Machine-learning estimates, not calculations

surrogate HSE06 gives a complex of lithium on the gallium site and zirconium replacing an indium atom in crystalline InGaZnO4, with Ga and Zn ordered in rows a fixed-charge binding energy (q = 0) of 0.52 eV.

estimated HSE06 gives Mn on the Ga site next to interstitial K in wurtzite GaN a Fermi-level-dependent binding energy at the conduction band's bottom of 0.71 eV.

estimated HSE06 predicts that the first-neighbour pair formed by C at a site normally held by O and I substituting for O in monoclinic HfO2 has a complex binding energy for total charge -1 of 1.1 eV.

estimated HSE06 gives O on Sr's site next to Zr on Ti's site in tetragonal SrTiO3 (I4/mcm) a binding energy of the -4 complex of 0.35 eV.

estimated HSE06 predicts that Ca on Ga's site next to N on Sb's site in zinc-blende GaSb (F-43m) has a binding energy at E_F = the conduction band's bottom of 0.92 eV.

surrogate HSE06 gives the nearest-neighbour configuration of one O atom in an interstitial position and Cl substituting for P in zinc-blende GaP (F-43m) a complex binding energy with E_F at mid-gap of 0.29 eV.

surrogate HSE06 gives the Hf_W-Re_W complex in 2H-WSe2 a defect-pair binding energy for Hf_W(-1) + Re_W(+1) → Hf_W–Re_W(0) of 0.52 eV.

surrogate HSE06 gives the C_Ge-Nb_Ge complex in alpha-quartz GeO2 (P3121) a fixed-charge binding energy (q = +1) of 0.45 eV.

ML-predicted HSE06 predicts that the first-neighbour pair formed by Ge on the Si sublattice and Pt on the Si sublattice in diamond cubic Si has a binding energy for Ge_Si(0) + Pt_Si(+2) → Ge_Si–Pt_Si(+2) of 0.01 eV.

surrogate HSE06 gives interstitial Cr next to Y substituting for Al in theta-Al2O3 a binding energy for Y_Al(0) + Cr_i(0) → Y_Al–Cr_i(0) of 0.43 eV.

estimated HSE06 gives interstitial Mn next to a single Ga atom replacing C in β-SiC a binding energy (positive if they attract) (Ga_C(0) + Mn_i(+1) → Ga_C–Mn_i(+1)) of 1.66 eV.

estimated HSE06 predicts that a complex of an extra, interstitial F atom and a Li interstitial in bixbyite In2O3 (Ia-3) has a binding energy (attraction positive) for F_i(0) + Li_i(+1) → F_i–Li_i(+1) of 0.26 eV.